tetragonal La₅SbTe₄ in I4/m; ML-r²SCAN+rVV10; modulus of rigidity: 28 GPa
tetragonal Y-Mn-Ni compound Y₂MnNi₉ in P4/mmm; ML-r2SCAN meta-GGA; modulus of rigidity: 66 GPa
tetragonal neodymium nickel boride (NdNi₄B₄) in P4₂/n; ML-r2SCAN meta-GGA; modulus of rigidity: 96 GPa
cubic Co₄GeHf₇ in P-43m; ML-r2SCAN meta-GGA; modulus of rigidity: 51 GPa
tetragonal titanium palladium iodide (TiPd₂I₃) in P4/mmm; ML-r2SCAN meta-GGA; modulus of rigidity: 10 GPa
orthorhombic thulium nickel germanide (TmNiGe₂) in Cmcm; ML-r2SCAN meta-GGA; modulus of rigidity: 42 GPa
Sr2Al3Si5 in Pm; ML-r2SCAN meta-GGA; modulus of rigidity: 36 GPa
rhombohedral europium iron nickel nitride (EuFeNi₃N₃) in R-3m; ML-r2SCAN meta-GGA; modulus of rigidity: 67 GPa
hexagonal Fe₄Ag₆P₂O₂₁ in P6₃/m; ML-r2SCAN meta-GGA; modulus of rigidity: 43 GPa
orthorhombic Be₁₈Ge₄Pd₆Pt₇ in C222; ML-r2SCAN meta-GGA; modulus of rigidity: 83 GPa
monoclinic Li₃La₂NbSO₈ in P2; ML-r2SCAN meta-GGA; modulus of rigidity: 47 GPa
triclinic CoC₆H₂O₄N₂·4H₂O in P-1; ML-r2SCAN meta-GGA; modulus of rigidity: 12 GPa
tetragonal Ir-Ag compound Ir₅Ag₃ in P4/mmm; ML-r2SCAN meta-GGA; modulus of rigidity: 90 GPa
Zr15C17 in I4mm; ML-r²SCAN+rVV10; modulus of rigidity: 162 GPa
triclinic Sc₂Be₁₂Sb₄S₉ in P-1; ML-r²SCAN+rVV10; modulus of rigidity: 45 GPa
trigonal CsAl(SO₄)₂ in P-3; ML-r2SCAN meta-GGA; modulus of rigidity: 28 GPa